According to ML-r2SCAN and r2SCAN+rVV10, CaSrMgAs2 (Cmc2_1) has an electronic part of the relative permittivity (εel) of 7.67. According to ML-HSE06 hybrid DFT, La2Hf2O5S2 (I4/mmm) has an electronic part of the relative permittivity (εel) of 4.57. According to ML-r2SCANh, CaZnO2 (P3_121) has an electronic part of the relative permittivity (εel) of 3.35. According to ML-r2SCAN meta-GGA, Na3Ca4Si3Mo2H3O17 (P-1) has an electronic part of the relative permittivity (εel) of 3.27. At the ML-HSE06, on the structure from r2SCAN+U level, MnFeGeO4 (Pnma) shows an electronic part of the relative permittivity (εel) of 3.70. At the ML-HSE06 hybrid DFT level, LaMoO4 (I4_122) shows an electronic part of the relative permittivity (εel) of 4.09. According to ML-r2SCAN meta-GGA, Li3Ta8Os3Pt5Sn5Ge3 (Pmm2) has a r2SCAN-calculated ε_inf of 18.1. At the ML-r2SCAN meta-GGA level, Ce2(SO4)3 (R-3c) shows a r2SCAN-calculated ε_inf of 2.71. According to ML-r2SCAN meta-GGA, Ba3MoO6 (R-3) has an electronic part of the relative permittivity (εel) of 4.14. According to ML-HSE06 hybrid DFT, CdScCrS4 (Fdd2) has an electronic part of the relative permittivity (εel) of 6.94. At the ML-PBEsol+U level, TiVO4 (C2/m) shows an electronic part of the relative permittivity (εel) of 6.32. At the ML-HSE06, on the structure from r2SCANh level, Zn2VIO7 (Pc) shows a high-frequency dielectric constant (HSE06) of 3.97. At the ML-r2SCANh level, GaTi4SbO12 (Fdd2) shows an electronic part of the relative permittivity (εel) of 5.18. According to ML-r2SCAN meta-GGA, MgSi2O5 (P-1) has an electronic part of the relative permittivity (εel) of 2.79. According to ML-r2SCAN meta-GGA, Y2Ag4Sb2Te9Se (Cc) has an electronic part of the relative permittivity (εel) of 15.3. At the ML-r2SCANh level, K3Ta3O6(BO3)2 (P-62m) shows an electronic part of the relative permittivity (εel) of 3.73. According to ML-r2SCAN+U and HSE06, Cr(CF4)F (C2/c) has an electronic part of the relative permittivity (εel) of 2.04. At the ML-HSE06 hybrid DFT level, MgBeSi2P4 (I-4) shows an electronic part of the relative permittivity (εel) of 8.1. At the ML-r2SCAN+U and HSE06 level, BaCr(SO4)2 (F23) shows an electronic part of the relative permittivity (εel) of 2.68. According to ML-r2SCAN meta-GGA, Cd3TeSO (C222) has an electronic part of the relative permittivity (εel) of 6.88. At the ML-r2SCANh level, ZnPSeS2 (C2/m) shows an electronic part of the relative permittivity (εel) of 6.05. At the ML-HSE06, on the structure from r2SCAN+rVV10 level, NaMg2AlSe4 (Pmn2_1) shows a high-frequency dielectric constant (HSE06) of 4.15. According to ML-r2SCAN meta-GGA, La2Mg(H2P2O7)2·2H2O (P-1) has an electronic part of the relative permittivity (εel) of 2.70. At the ML-r2SCAN meta-GGA level, Be4CdP4PbO16 (P-1) shows an electronic part of the relative permittivity (εel) of 2.98. At the ML-r2SCAN+U and HSE06 level, Li2FeF4 (Pmmm) shows an electronic part of the relative permittivity (εel) of 2.15. At the ML-r2SCAN meta-GGA level, Mg4CdS5 (I-4m2) shows an electronic part of the relative permittivity (εel) of 4.08. According to ML-r2SCAN meta-GGA, RbK2GeSe3 (C2/m) has a r2SCAN-calculated ε_inf of 4.03. According to ML-r2SCAN meta-GGA, Si6SnTe11 (P-1) has an electronic part of the relative permittivity (εel) of 7.36. According to ML-r2SCAN meta-GGA, potassium orthogermanate (P2_1/c) has an electronic part of the relative permittivity (εel) of 2.57. According to ML-r2SCAN+U and HSE06, RbC4O4N3H2 (P21/c) has an electronic part of the relative permittivity (εel) of 2.68. At the ML-r2SCAN and r2SCAN+rVV10 level, Li(C2H6OS)2(SCV)2 (P-1) shows an electronic part of the relative permittivity (εel) of 3.51. At the ML-r2SCAN meta-GGA level, Mg3SnP2Se2 (Pmc2_1) shows an electronic part of the relative permittivity (εel) of 5.79.